ML-r2SCAN+rVV10 predicts that I4/mcm TiSb2(112) deposited on R-3 ZnTiO3(0001) (remark: this method failed a lab check) has an ideal work of separation (W_sep) of 1.05 J m⁻². ML-r2SCAN+rVV10 predicts that P-6m2 WN(10-10) deposited on Pm-3m BaSnO3(110) (remark: this method failed a lab check) has an ideal work of separation (W_sep) of 1.46 J m⁻². ML-r2SCAN+rVV10 predicts that Pnnm CrB4(001) deposited on Pnma LaScO3(001) (remark: this method failed a lab check) has an ideal work of separation (W_sep) of 2.31 J m⁻². ML-r2SCAN+rVV10 predicts that Im-3m Na(110) on R3m BaTiO3(11-20) (remark: this method failed a lab check) has an ideal work of separation (W_sep) of 0.99 J m⁻². ML-r2SCAN+rVV10 predicts that C2 Ni5Ge3(100) on P21/c As2Se3(010) (remark: this method failed a lab check) has an ideal work of separation (W_sep) of 1.42 J m⁻². ML-r2SCAN+rVV10 predicts that Fm-3m NaCl(100) deposited on P-3m1 HfTe2(0001) (remark: this method failed a lab check) has an ideal work of separation (W_sep) of 0.21 J m⁻². ML-r2SCAN+rVV10 gives Im-3m V(100) deposited on R-3m KPrO2(10-14) (remark: this method failed a lab check) an ideal work of separation (W_sep) of 1.35 J m⁻². ML-r2SCAN+rVV10 predicts that P41212 SiO2(100) on I4mm BaSrTi2O6(110) [perovskite (100)] (remark: this method failed a lab check) has an ideal work of separation (W_sep) of 2.53 J m⁻².